Machine-learned estimates follow: all values approximate what the named method would give, and none is a calculation or measurement. Some random noise has been added.

Property: segregation energy per dopant atom; system: the Zn-on-Si substitution at the buried interface of Rh₃Se₈-covered Si(100) (remark: an idealized interface); surrogate r2SCAN value: -1.86 eV.
In this work, the binding energy (positive means attraction) for neutral pair from neutral constituents for C_P–Hf_i in zinc-blende InP (F-43m) at the surrogate HSE06 level is 2.27 eV.
For an interface holding Cl impurities at 5.8e14 cm⁻² between Pd(001) and SnO₂(110) (rutile structure) (remark: this method failed a lab check: a work of adhesion's change between two substrates), the surrogate r2SCAN+rVV10 work of separation (relaxed separated slabs minus the joined interface, per unit area, with the impurity on its preferred side) is 0.6 J m-2.
Applied to the Sb_Si substitutional defect at the interface between Yb and Si(110) (remark: an idealized interface), surrogate r2SCAN gives the segregation energy as -1.92 eV.
Applied to an interface holding 3/4 ML of Cr between Cu(111) and TaN-terminated TaN(11-21) (ε-TaN structure) (remark: this method has passed no lab check, and failed one on pairs that react), surrogate r2SCAN+rVV10 gives the relaxed work of separation as about 3.4 J m-2.
Note on Cr(110)/Y₂O₃(110) (bixbyite structure) with 12.6 atoms of S per square nanometre between film and substrate (remark: not checked against measurements): relaxed adhesion energy (work per area to split the interface, minimized over which surface keeps the impurity) with surrogate r2SCAN is about 0.3 J m-2.
If you need the binding energy (positive if they attract) (between neutral defects) for a nearest-neighbor Ru_i–La_Al pair in theta-Al2O3, surrogate HSE06 gives 0.3 eV.
Method: surrogate r2SCAN; property: relaxed interfacial work of separation; structure: the Pd(001)-on-BaO-terminated BaTiO₃(001) (cubic perovskite structure) interface carrying H at a dose of 6.3e14 cm^-2 (remark: not checked against measurements); value: about 0.77 J m-2.
